Machine-learning estimates, not calculations

In on B's site next to a vacancy of B in h-BN (P63/mmc) was studied in ML-predicted HSE06 (remark: shallow levels aren't counted), where its (0/-1) CTL below the CBM equals 3.13 eV.
Within estimated HSE06, the N-Si pair (N_i–Si_O) in baddeleyite-type HfO2 (remark: shallow levels aren't counted) is found to have a (+5/+3) CTL below the CBM of 3.89 eV.
Within surrogate HSE06, the Sn-Si pair (Sn_Si–Si_N) in beta-Si3N4 (P63/m, no. 176) (remark: shallow levels aren't counted) is found to have a (+2/+1) CTL below the CBM of 4.25 eV.
The Be-Sn pair (Be_i–Sn_Ce) in ceria (CeO2) (Fm-3m, no. 225) was studied in estimated HSE06 (remark: shallow levels aren't counted), where its (+2/0) CTL below the CBM equals 0.58 eV.
The Cr-Mo pair (Cr_i–Mo_In) in bixbyite In2O3 (Ia-3, no. 206) was studied in estimated HSE06 (remark: shallow levels aren't counted), where its (+3/+2) CTL below the CBM equals 0.85 eV.
Within surrogate HSE06, the Sb-F pair (Sb_La–F_O) in hexagonal La2O3 (remark: shallow levels aren't counted) is found to have a (+3/+1) CTL below the CBM of 2.5 eV.
The Mo-Mn pair (Mo_Ga–Mn_Ga) in zinc-blende GaAs (F-43m, no. 216) was studied in ML-HSE06 (remark: shallow levels aren't counted), where its (+1/0) CTL below the CBM equals 0.94 eV.
A vanadium interstitial defect complexed with a Ga-site vacancy in wurtzite GaN (P63mc, no. 186) was studied in estimated HSE06 (remark: shallow levels aren't counted), where its (0/-1) CTL below the CBM equals 0.74 eV.
Within surrogate HSE06, the C-vacancy pair (C_i–V_Si) in Si-I (remark: shallow levels aren't counted) is found to have a (0/-1) CTL below the CBM of 0.21 eV.
Ga on W's site next to Ti on W's site in 2H-WSe2 (P63/mmc) was studied in ML-HSE06 (remark: shallow levels aren't counted), where its (-2/-3) CTL below the CBM equals 0.49 eV.
Be on Zr's site next to Hf on O's site in HfZrO4 (Pc) (an ordered alloy) was studied in surrogate HSE06 (remark: shallow levels aren't counted), where its (+4/+2) CTL below the CBM equals 2.81 eV.
Within estimated HSE06, cadmium substituting for zinc neighboring boron substituting for zinc in zincite (zinc oxide) (remark: shallow levels aren't counted) is found to have a (+2/+1) CTL below the CBM of 2.49 eV.